Estimates, from a fitted model

For each compound: ML-estimated bulk modulus [GPa]; ML-estimated volume per atom [Å³]; ML-estimated Young's modulus [GPa]; ML-estimated highest optical phonon frequency [wavenumbers]
Cu3 Nd1 Pd2: 120, 16.08, 120, 245
GdCa4B3S10: 51, 21.4, 58, 862
Sc1.31Zr0.1F2.69: 74, 13.12, 90, 525
Li2 Sr1: 12.1, 33.1, 11, 274
Li1 N8: 17.7, 12.05, 28, 2327
Er3 Pb1 Sb1 (Pm-3m): 66, 27.0, 90, 180
Sn0.75Hf2.25O: 161, 16.65, 170, 447
Mg3(LuO3)2: 146, 11.56, 220, 669
Ca0.98Eu0.02: 17.9, 44.3, 19, 164
Cr0.9Mn0.1: 161, 12.08, 270, 334
Fe2.94Dy0.04O4: 186, 10.24, 170, 639
BaCS0.3O2.7: 46.5, 15.85, 53, 1626
CaWO3: 179, 11.93, 220, 729
H4 Li1 Yb1: 37.5, 9.62, 76, 1449
Co2 Eu1 O8 Si1 V1: 116, 12.01, 130, 1012
Co3 Ge1: 192, 11.36, 180, 275